Estimates, from a fitted model

For each compound: ML-estimated dielectric constant; ML-estimated volume per atom [Å³]
Ba3FeNb2O9, 38.5 13.70
Ba3YNb3O12, 43.0 14.40
SrHfPt2O7, 12.8 12.68
monoclinic Sr2DyTaO6 (C2/m, #12), 25.8 14.16
TbGdO3, 21.9 14.40
Sr5Ta1.31Nb2.69O15, 37.7 13.34
SmBiO3, 30.9 15.67
Ba2GdRuO6, 26.6 14.83
Lu3PbCl11, 9.0 28.2
CaGe0.7Si0.3O3, 10.6 13.21
Sc2MnS3.6Te0.4, 14.9 21.9
orthorhombic CdPb2SO6 (Pnma, #62), 23.9 15.17
La8Sc2Cu2Si3O23, 16.3 13.61
YTiSbO6, 17.9 12.36
NdIO, 12.2 25.3
EuTeO3, 14.0 15.05
Ti0.25Zr0.2Ru0.05Pb0.25Sn0.25O2, 37.7 11.86
tetragonal KNdTiO4 (P4/nmm, #129), 29.6 14.01
GeMgP2, 10.8 21.9
CoGd2O4, 20.1 12.96
Li3AgClBr3, 7.6 22.9
Ca0.03Er0.97MnO3, 17.4 11.60
tetragonal PbSn0.7Ti0.3O3 (P4mm, #99), 405 13.47
IF (P-3m1), 5.9 25.2